BiSnSbO6 (P-31c), Te on Sb's site, in the growth that favours it most
functional: ML-r2SCAN with HSE06 band edges
remark: further charges may be stable
E_form (E_F at midgap): 0.26 eV

(100)-oriented TiRb2TeSe2 surface (Cmcm)
functional: ML-r2SCAN
valence band maximum below the vacuum level: 4.09 eV

MgCdS2 (P-4m2)
functional: ML-r2SCAN
optical dielectric constant: 4.55

melt-quenched amorphous Nb-doped SiO2 (22 cation % Nb)
functional: ML-r2SCAN with HSE06's shift
remark: a learned potential made the glass; this method failed a lab check
predicted optical band gap (Tauc): 4.97 eV